Estimates, from a fitted model

# ML-estimated direct gap [eV]; ML-estimated enthalpy of formation [eV/at.]; ML-estimated bulk modulus [GPa]; ML-estimated highest phonon frequency [cm⁻¹]; ML-estimated Debye temperature [K]
GeGa$_{6}$Te$_{10}$ 1.16, -0.45, 31.2, 256, 193
ScCsTe$_{2}$ 1.96, -1.46, 29.1, 232, 177
BaErCuSe$_{3}$ 2.17, -1.78, 51, 196, 222
GeO 3.17, -1.41, 39.6, 571, 380
Li2PCuS4 3.38, -0.85, 52, 567, 347
Ba0.6Ca0.4TiS3 1.05, -1.86, 59, 413, 313
CaZn$_{6}$Se$_{4}$S$_{3}$ 3.00, -1.10, 62, 339, 276
Y$_{0.06}$Pr$_{0.94}$FeO$_{3}$ 2.25, -2.83, 175, 647, 477